orthorhombic CaNi2Fe(AsO4)3 (Imma), migration of the Ca vacancy, ion charge: 2, path: the easiest; ML-r²SCAN+U on a learned potential's paths; migration energy 1.00 eV